# Output of a DFT surrogate for possibly hypothetical materials (not simulated directly)

Within ML-r2SCAN, Ag2Au6Ge (space group Cmmm) is found to have a free-carrier plasma frequency of 6.32 eV.